Estimated by a model fitted to DFT

According to ML-r2SCAN+rVV10, Ni3P (100) on a V (110) substrate has an ideal work of separation of 5.1 J m-2.
According to ML-r2SCAN+rVV10, the Mg (0001)–MgWO4 (010) interface (remark: this method failed a lab check: a work of adhesion's change between two substrates) has an ideal work of separation of 0.6 J m-2.
According to ML-r2SCAN+rVV10, Mo (111) on an Ag2BaSnS4 (010) substrate (remark: this method failed a lab check: work of separation) has an ideal work of separation of 2.4 J m-2.
According to ML-r2SCAN+rVV10, Pm-3n V3Sn(110) on Pnma LaYO3(001) (remark: this method failed a lab check: work of separation) has an ideal work of separation of 2.4 J m-2.
At the ML-r2SCAN+rVV10 level, Y(0001) on CoSi2(110) (fluorite structure) (remark: this method has passed no lab check, and failed one on pairs that react) shows an ideal work of separation of 3.3 J m-2.
At the ML-r2SCAN+rVV10 level, Pm-3m HfIr3(100) on I4/mmm SrO2(001) (remark: this method failed a lab check: work of separation) shows an ideal work of separation of 4.7 J m-2.
At the ML-r2SCAN+rVV10 level, BaSe3 (100) on a CaAgAs (10-10) substrate shows an ideal work of separation of 1.5 J m-2.
According to ML-r2SCAN+rVV10, Sr (10-11) on a ZrTe (10-10) substrate has an ideal work of separation of 1.3 J m-2.
At the ML-r2SCAN+rVV10 level, RbLuS2 (0001) on a GaSe (0001) [P63/mmc] substrate shows an ideal work of separation of 0.2 J m-2.
At the ML-r2SCAN+rVV10 level, β-W (100) on a La2O2S (0001) substrate (remark: this method failed a lab check: work of separation) shows an ideal work of separation of 2 J m-2.
At the ML-r2SCAN+rVV10 level, YB2 (10-11) on a ZnSiN2 (010) substrate (remark: this method failed a lab check: work of separation) shows an ideal work of separation of 2.2 J m-2.
According to ML-r2SCAN+rVV10, MnSb (10-10) on a NiPS3 (001) substrate (remark: this method failed a lab check: work of separation) has an ideal work of separation of 0.4 J m-2.